Estimates, from a fitted model

# ML-estimated room-temperature thermal conductivity [W/(m K)]; ML-estimated Debye temperature [kelvins]; ML-estimated bulk modulus [gigapascals]
trigonal BaNa2V2FeSe8 (P-3m1, trigonal) | 0.66 180 24.4
Rh2Se3 | 3.99 300 119
AgBiTeO | 0.61 180 67
rhombohedral Na2HfTeO6 (R3, rhombohedral) | 3.45 510 133
monoclinic Ba4ErB3O10 (Cm, monoclinic) | 1.58 330 78
ordered Sn0.5Ge0.5P | 11.9 290 53
Ca2.9Fe0.1Al2Si3O12H0.28 | 5.8 810 164
EuTiSe3 | 0.82 210 54
Sm3Ga5S12 | 1.52 300 63
NaTe | 0.98 170 17.5
YPFe | 4.59 410 113
Tm0.97Be0.03I3 | 0.78 120 15.2
H2Zn2GeMnSe6 | 1.66 220 37.4
AgBiSBr2 | 0.378 150 35.2
Sb2BaO4 | 1.75 220 27.6
S2Te | 1.79 180 16.3